## Ta2AlC(0001) deposited on Na3Sb(0001)
ML-r2SCAN+rVV10 with HSE06 band edges results
remark: this method failed a lab check
electron injection barrier: -0.33 eV

## TaRu(101) deposited on SrCaSi(001), coincidence cell 4
ML-r2SCAN+rVV10 with HSE06 band edges results
remark: this method failed a lab check
electron injection barrier: 0.44 eV

## ScAs(100) deposited on Lu2O3(110)
ML-r2SCAN+rVV10 with HSE06 band edges results
remark: this method failed a lab check
electron injection barrier: 2.03 eV

## Co2Si(001) deposited on CaMnO3(010)
ML-r2SCAN+rVV10 with HSE06 band edges results
remark: this method failed a lab check
electron injection barrier: -0.10 eV

## P63/mmc Zn(0001) on P4mm PbTiO3(100)
ML-r2SCAN+rVV10 with HSE06 band edges results
remark: this method failed a lab check
electron injection barrier: 0.49 eV

## Fm-3m NdSe(100) on P4/nmm SrHBr(001)
ML-r2SCAN+rVV10 with HSE06 band edges results
remark: this method failed a lab check; 4f levels left out
electron injection barrier: 0.44 eV

## Nb4O5(100) deposited on GdGaO3(100)
ML-r2SCAN+rVV10 with HSE06 band edges results
remark: this method failed a lab check; 4f levels left out
electron injection barrier: 1.91 eV

## PdTe(10-10) deposited on As2Te3(100)
ML-r2SCAN+rVV10 with HSE06 band edges results
remark: this method failed a lab check
electron injection barrier: 0.40 eV

## CoB(210) deposited on AlGaAs2(001) [zincblende (100)]
ML-r2SCAN+rVV10 with HSE06 band edges results
remark: this method failed a lab check
electron injection barrier: 1.05 eV

## Ni(100) deposited on cubic CdS(110)
ML-r2SCAN+rVV10 with HSE06 band edges results
remark: this method failed a lab check
electron injection barrier: -0.06 eV

## LuRh2(100) deposited on Ba2HfS4(001)
ML-r2SCAN+rVV10 with HSE06 band edges results
remark: this method failed a lab check
electron injection barrier: -0.61 eV

## YZn(110) deposited on LuNbO4(110), coincidence cell 3
ML-r2SCAN+rVV10 with HSE06 band edges results
remark: this method failed a lab check
electron injection barrier: 0.64 eV

## P-6m2 ZrTe(10-11) on P63/mmc MoTe2(0001)
ML-r2SCAN+rVV10 with HSE06 band edges results
remark: this method failed a lab check
electron injection barrier: 0.30 eV

## I4/mcm Ir3Si(101) on C2/c Ta2O5(100)
ML-r2SCAN+rVV10 with HSE06 band edges results
remark: this method failed a lab check
electron injection barrier: 1.13 eV

## Ru5Si3(100) deposited on Ge2ON2(100)
ML-r2SCAN+rVV10 with HSE06 band edges results
remark: this method failed a lab check
electron injection barrier: 2.06 eV

## Cr(110) deposited on LiO(0001)
ML-r2SCAN+rVV10 with HSE06 band edges results
remark: this method failed a lab check
electron injection barrier: 3.42 eV